# Estimates from a network trained on simulations (not simulated directly)

[ML-r²SCAN] MnAs2Pd2Ru (No. 82), neutral Va_As center, As-rich: energy of formation = 2.43 eV
[ML-r2SCAN+rVV10] Sr3N4 (Fdd2), neutral Sr vacancy, Sr-rich: energy of formation = 3.11 eV